Estimates, from a fitted model

Columns: ML-estimated lattice constant c [nm]; ML-estimated energy of formation [eV per atom]; ML-estimated bulk modulus [GPa]; ML-estimated thermal conductivity [W/(m K)]; ML-estimated Debye temperature [K]
Ti₃SO₉ (P-3): 0.78 -2.7 83 3.19 510
KAs₀.₀₅Bi₀.₉₅ (P4/mmm): 0.89 -0.44 16.8 2.14 120
Tb₂Ni₅B₂ (P6₃/mmc): 1.23 -0.52 146 11.1 380
NaTi2P3O12 (R-3c): 1.78 -2.8 78 3.14 580
Ni₂PI (R-3m): 2.05 -0.38 54 17.4 220
Mg2Hg2ZnTe5 (I-4m2): 2.55 -0.56 39.2 0.81 160
LaNi₅Ge (P6₃/mmc): 0.92 -0.40 133 15.4 340
LiBaAgF₆ (P-31c): 0.87 -2.6 42.4 1.51 250